Estimates, from a fitted model

# ML-estimated characteristic Debye temperature [kelvin]; ML-estimated formation enthalpy [eV/atom]
RbBe2CoF7 376 -3.14
Pb2CoCdSe4 169 -0.48
Ga0.7Al0.3 304 -0.04
Cd(SbSe2)2 164 -0.36
SiBSe 382 -0.38
Zr2Ni0.65Fe0.35 228 -0.30
Re0.1C0.9 783 0.12
Li4HfGe2 (R-3m) 318 -0.46
YSnRu2 346 -0.46
Zr0.92As0.08IrSb 295 -0.99
SrAl0.83Ga0.17Ge (P-6m2) 269 -0.55
SrCa6ZnGe4 310 -0.66
MgBi0.125Pd1.125Sb 267 -0.60
Zr0.7FePTi0.3O0.85 441 -1.78
Cr3Sb7 273 -0.07
SrIr0.9Si0.1Ge 224 -0.67
Na0.24Ca0.76Cu3Ru4O12 519 -1.25
Na3Sb2 193 -0.45
Ag3P7Si 326 -0.13
Gd3(SiAs3)2 263 -0.91
Zn3Sn2Te6 178 -0.40
Ti3As 330 -0.71
La(GaSe)2 247 -1.26
PrIr4As12 (Im-3) 316 -0.58
Gd2Cu 184 -0.16
Co3Fe2Pd3 353 -0.09
CaMg9Ni3Pt3O19 517 -2.19
Ce3Ni4B4C4 460 -0.52
AgSn0.2Bi0.8Se2 168 -0.29
Y3N5 485 -1.35
NbPd8 (I4/mmm) 306 -0.24
BaScCsS3 240 -2.15